Surrogate-model predictions

## tetragonal TaP(101) on full-Heusler Co2MnGe(111)
ML-r²SCAN+rVV10 results
work of separation: 4.48 J/m²